Li2CoF4 (space group Imma) by ML-r2SCAN+U -> mh* (DOS) 17.6 m_e
triclinic Ca2PdTiTe4 (space group P-1) by ML-r²SCAN -> crystal binding energy relative to isolated atoms 3.99 eV atom⁻¹
orthorhombic Ba5As2OSe (space group Cmc2_1) by ML-r2SCAN+rVV10 -> bulk modulus (K) 33 GPa
trigonal Rb3AgMo2O8 (space group P-3m1) by ML-r2SCAN+SOC -> conduction-band spin-splitting constant α 0.0000 eV Å
tetragonal VIr3Ni4 (space group I4/mmm) by ML-r²SCAN -> elastic modulus c13 213 GPa
cubic RbBaHgSb (space group F-43m) by ML-r²SCAN -> estimated lowest direct bandgap 1.35 eV
trigonal AsAlO3 (space group P-31c), point defect P_Al, growth conditions most conducive to defect formation by ML-r2SCAN with HSE06 band edges (remark: further charges may be stable) -> formation energy E_f of the defect with charge +1 for a Fermi level at the top of the valence band 0.00 eV
rhombohedral Al12In8NiPd3 (space group R-3m) by ML-r²SCAN -> longitudinal acoustic velocity 4.59 km s⁻¹